Estimates for ideal, clean interfaces

orthorhombic Ir2Si(100) on top of cubic BeS(110) by ML-predicted r2SCAN+rVV10 (remark: this method failed a lab check: work of separation) → separation work 1.3 J/m^2
rhombohedral RbTmO2(10-14) on top of ferroelectric orthorhombic ZrO2(110) by ML-predicted r2SCAN+rVV10 → separation work 1.6 J/m^2